(10-11) MgAs₂O₆ surface (space group P-31m) by ML-r2SCAN+rVV10 -> IP 7.88 eV